Compound	Symmetry	Method	Remark	Result
amorphous SiO₂/HfO₂ gate stack with 75% Pm–25% Lu oxide dipole layer	-	ML-r2SCAN	a learned potential made the glass; this method failed a lab check; the HfO2 is largely crystalline	threshold shift -0.476 V
triclinic In(NH₃)₃Cl₃	P-1	ML-r2SCAN+rVV10	-	formation energy -0.74 eV per atom
orthorhombic Cs₂CoI₄	Pnma	ML-r2SCAN+U+rVV10	-	mean electron effective mass 19.1 electron masses
orthorhombic Co₆InSb	Pmm2	ML-r2SCAN	-	plasma frequency 4.39 eV